Estimated by a model fitted to DFT

When the Fd-3m ZrMo2(110)/Pnma NdRhO3(100) interface is calculated with ML-estimated r²SCAN+rVV10 (remark: this method failed a lab check: work of separation), the ideal work of separation (W_sep) is 5.14 J/m2. When the R-3m HgIn(01-12)/P-6m2 GaSe(0001) interface is calculated with ML-estimated r²SCAN+rVV10 (remark: this method failed a lab check: work of separation), the ideal work of separation (W_sep) is 0.36 J/m2. When Be(0001) in contact with V2C(110) is calculated with ML-estimated r²SCAN+rVV10 (remark: this method has passed no lab check, and failed one on pairs that react), the separation work is 3.69 J/m2. When the Pm-3m PaIr3(100)/Fm-3m GeTe(110) interface is calculated with ML-estimated r²SCAN+rVV10 (remark: this method failed a lab check: work of separation), the ideal work of separation (W_sep) is 3.17 J/m2. We ran ML-estimated r²SCAN+rVV10 on the Fd-3m C(111)/R3m MoS2(0001) interface and found that its ideal work of separation (W_sep) is 0.88 J/m2. When the P6_3/mmc Os(10-10)/Fm-3m HoN(100) interface is calculated with ML-estimated r²SCAN+rVV10 (remark: this method failed a lab check: work of separation), the ideal work of separation (W_sep) is 2.66 J/m2. We ran ML-estimated r²SCAN+rVV10 on the I4/mmm Pt2Si(112)/Pm-3m TbZn(110) interface and found that its ideal work of separation (W_sep) is 3.25 J/m2. We ran ML-estimated r²SCAN+rVV10 on the P-3m1 Ta2C(01-11)/Ibam SiSe2(100) interface (remark: this method failed a lab check: work of separation) and found that its ideal work of separation (W_sep) is 1.87 J/m2.